Surrogate-model predictions

Within surrogate r2SCAN+rVV10, Pm-3m ZrRu(100) on I-42m Ag2BaGeS4(001) (remark: this method failed a lab check: work of separation) is found to have a work per unit area to separate the interface into two free surfaces of 2.53 J/m^2. cubic TbMg(100) on top of orthorhombic Sr2Sn(001) was studied in surrogate r2SCAN+rVV10 (remark: this method failed a lab check: work of separation), where its work per unit area to separate the interface into two free surfaces equals 1.29 J/m^2. Within surrogate r2SCAN+rVV10, the interface between Ca(001) and SnO2(101) (remark: this method failed a lab check: a work of adhesion's change between two substrates) is found to have a reversible work per unit area to separate the interface into two free surfaces of 3.37 J/m^2. orthorhombic PdSi(101) on top of cubic LiTl(110) was studied in surrogate r2SCAN+rVV10, where its work per unit area to separate the interface into two free surfaces equals 1.83 J/m^2.